Surrogate-model predictions

{"formula": "baddeleyite-type HfO2", "case": "nearest-neighbour configuration of interstitial Cu and interstitial O", "xc": "ML-predicted HSE06", "remark": "shallow levels aren't counted", "transition level below conduction band (-1/-3) [eV]": 0.44}